| compound | space group | system | method | remark | result |
|---|---|---|---|---|---|
| Ti7ZrHg8O24 | No. 143 | - | ML-DFT-PBEsol | - | shear modulus 45.9 GPa |
| Te-S-Si glass (37 at.% S and 19 at.% Si, balance Te) | - | - | ML-r2SCAN+rVV10 | a learned potential made the glass | ΔE_f -0.28 eV atom⁻¹ |
| Pt3Sc4Ge | No. 166 | (10-14) face | ML-DFT-r2SCAN | - | WF 3.45 eV |
| Al2Y4N | No. 139 | - | ML-r2SCAN+rVV10 | - | formation energy from the elements -0.77 eV atom⁻¹ |
| In0.25Ga0.75As0.75Sb0.25/GaAs1−xSbx (x = 0.125) heterostructure (substrate: InP(001)) | - | - | ML-HSE06 + SOC | this method failed a lab check | conduction band offset E_c(GaAs0.875Sb0.125) − E_c(In0.25Ga0.75As0.75Sb0.25) 0.03 eV |
| Rb2SiSb2 | No. 72 | (101) face | ML-r2SCAN+rVV10 | - | surface formation energy 0.30 J/m^2 |
| MnNb2O6 | C2/m | (401) surface, from the bulk band edges | ML-DFT-HSE06 | - | ionization potential (IP) 7.22 eV |
| As-Zn-Te glass (36 at.% Zn and 27 at.% Te, balance As) | - | - | ML-r2SCAN+rVV10 | a learned potential made the glass | E-modulus 38.5 GPa |
| PuKSe4 | No. 125 | - | ML-r2SCAN+rVV10 | - | predicted E_gap 0.40 eV |
| magnesium aluminum silicon strontium oxide glass (Al/(Mg+Al+Si+Sr) = 0.36, Si/(Mg+Al+Si+Sr) = 0.04, Sr/(Mg+Al+Si+Sr) = 0.02) | - | - | ML-DFT-r2SCAN | a learned potential made the glass | formation energy E_f -2.95 eV atom⁻¹ |
| amorphous Zr84Ga16 oxide | - | - | ML-r2SCAN+rVV10 | a learned potential made the glass | ΔE_f -3.43 eV atom⁻¹ |
| SrPd6Zr | No. 123 | - | ML-DFT-PBEsol | - | bulk elastic modulus 140 GPa |